Provenance: each value below was estimated by a machine-learned model emulating the named method, and none was calculated or measured. Some random noise has been added.

If surrogate r2SCAN is used for gold at an interstitial site at the interface of CoSi₂ (fluorite type) on SiGe(110) (remark: an idealized interface), the resulting minimum segregation energy (interface minus semiconductor interior, at the most favourable site) is -1.85 eV.
We consider TiGe₂ (C54) on Ge(111) with the hydrogen interstitial at the interface (remark: an idealized interface), for which the surrogate r2SCAN interface segregation energy (referenced to the dopant inside the semiconductor, negative if the best interface site attracts it) is -1.1 eV.
The surrogate r2SCAN prediction for the dopant segregation energy (best interface site relative to the semiconductor interior, negative if the interface is preferred) of a substitutional phosphorus atom at the interface that Ge(111) forms with PtGa₂ (remark: an idealized interface) is -1.23 eV.
Note that the surrogate r2SCAN dopant segregation energy (best interface site relative to the semiconductor interior, negative if the interface is preferred) for substitutional magnesium on the Si site at an interface site in the Ni₃Ge/SiGe(001) stack (remark: an idealized interface) is -1.9 eV.
Estimated interfacial segregation energy for the carbon interstitial at the junction of Zr and Ge(001) (remark: an idealized interface) (surrogate r2SCAN): -3.2 eV.
The segregation energy per dopant atom for substitutional boron on the Si site placed at the Sr-on-Si(110) interface (remark: an idealized interface), according to surrogate r2SCAN, is -0.57 eV.
Surrogate r2SCAN predicts the dopant segregation energy (positive if the dopant prefers the semiconductor interior to every interface site) for the cobalt interstitial at the Ge(110) face beneath a layer of Fe (bcc) (remark: an idealized interface) to be -1.9 eV.
If surrogate r2SCAN is used for the Ga_Si substitutional defect where NbRh₃ (relaxed from COD 1539040) meets Si(001) (remark: an idealized interface), the resulting segregation energy per dopant atom is -1.06 eV.
Note on interstitial cobalt at the boundary between Si(110) and a film of Ru (remark: an idealized interface): interface segregation energy (lowest-energy interface site minus semiconductor bulk site) with surrogate r2SCAN is -2.8 eV.
The predicted segregation energy (energy change on moving the dopant from inside the semiconductor to its most stable interface site) for interstitial molybdenum in the interfacial region of V₃Ge/SiGe(001) (remark: an idealized interface), using surrogate r2SCAN, is -2.2 eV.
Note on an extra copper atom between lattice sites placed at the Mo₃Si-on-Si(111) interface (remark: an idealized interface): interfacial segregation energy with surrogate r2SCAN is -1.3 eV.
As for the Cl_i defect at the interface that Si(110) forms with Os (remark: an idealized interface), the interface segregation energy (referenced to the dopant inside the semiconductor, negative if the best interface site attracts it) with surrogate r2SCAN comes out at -1.4 eV.
